Surrogate-model predictions

Calculations on Be migration by the vacancy mechanism in HfO2 (space group Pca21) (polar orthorhombic, on Hf's site, paired with a vacancy of Hf, charge -6) with ML-r2SCAN yield a migration barrier of 2.01 eV.